Surrogate-model predictions

compound, theory, remark, interfacial work of separation [J/m^2]
cubic Au(111) on a tetragonal FePd(001) substrate, ML-predicted r2SCAN+rVV10, -, 3.58
cubic Ag(111) on a tetragonal NiSi3P4(102) substrate, ML-predicted r2SCAN+rVV10, this method failed a lab check: work of separation, 1.46
orthorhombic PbBi2S4(001) on a cubic Na2Se(111) substrate, ML-predicted r2SCAN+rVV10, -, 0.35
film of Sc(0001) on CaMoO4(112), ML-predicted r2SCAN+rVV10, this method failed a lab check: a work of adhesion's change between two substrates, 2.9
trigonal Ba5Nb4O15(0001) on a rhombohedral La4Ti3O12(0001) substrate, ML-predicted r2SCAN+rVV10, -, 1.8
cubic V3Si(100) on a hexagonal NiSb(0001) substrate, ML-predicted r2SCAN+rVV10, -, 4.23
I41/amd Sn(110) on I4/mmm Ba2SnO4(001), ML-predicted r2SCAN+rVV10, this method failed a lab check: work of separation, 0.66
monoclinic CoGe(110) on a cubic YH2(110) substrate, ML-predicted r2SCAN+rVV10, -, 2.07
Fd-3m PrPt2(100) on Pm-3m SrHg(110), ML-predicted r2SCAN+rVV10, -, 2.02
trigonal PtTe2(0001) on a hexagonal FeSn(0001) substrate, ML-predicted r2SCAN+rVV10, -, 1.28
W(110) [Im-3m] on a cubic NiAl(111) substrate, ML-predicted r2SCAN+rVV10, -, 4.45
cubic TiC(100) on a hexagonal V2GaC(0001) substrate, ML-predicted r2SCAN+rVV10, -, 4.53